Calculated results with some random noise added

Calculations on interstitial Ru atoms carrying total charge +2 in polar orthorhombic HfO2 with approximate HSE06 yield a migration barrier (along [0 0 1]) of 4.25 eV.
With approximate HSE06, we obtain for Hf atom at an interstitial site with charge +4 in 4H-SiC a migration barrier (within the (0 0 1) plane) of 2.4 eV.
Calculations on a nearest-neighbor pair of N replacing an O atom and Al substituting for Hf in HfZrO4 (space group Pc) (an ordered alloy) with approximate HSE06 yield a transition level below conduction band (+1/-2) of 3.1 eV.